- SiF4 [I4/mmm]: ML-r2SCAN meta-GGA static permittivity 4.51
- Li2MnSc2O5 [C2/m]: ML-r2SCAN+U+rVV10 bulk modulus 133 GPa
- Na23NiGe2Si9Ba32(Ba2)2 [P1]: ML-HSE06 hybrid DFT estimated band gap 0.00 eV
- Ba(SeCN)2 [C2/c], (11-1) surface, from the bulk band edges: ML-r2SCAN meta-GGA ionization energy 6.49 eV
- junction between LaBxLu1−xO3 (x = 0.25) and LaYO3, coherently strained to (001)-oriented BiScO3: an ML model of a dielectric-dependent hybrid + spin-orbit coupling (remark: this method failed a lab check) hole barrier from the first layer into the second 0.38 eV
- MgSrO2 [Cmc2_1]: ML-HSE06 hybrid DFT estimated band gap 4.84 eV
- tetragonal Ba2MgSi2O7, Si-site Al (Al_{Si}), at the chemical potential limit most favorable to the defect: ML-r2SCAN with HSE06 band edges (remark: further charges may be stable) formation energy with Fermi level in mid gap 0.38 eV
- amorphous Si29S71: an ML model of a learned potential density 1.79 g/cm³